Specification: ML-estimated elastic constant c44 of CsVS₀.₀₃O₂.₉₇, 9.8 GPa

A: Ca₃InB₂N₅ has an ML-estimated C_44 of 33.9 gigapascals.

Lu₀.₀₆Sc₀.₉₄C₀.₉₄ -> ML-estimated C_44: 125 GPa

At 300 K, Sc₂Ti₂Se₇ has an ML-estimated C_44 of 20.6 GPa.

Product: Ti0.94Ba0.06H1.97 (P6/mmm)
ML-estimated stiffness coefficient C44: 88 GPa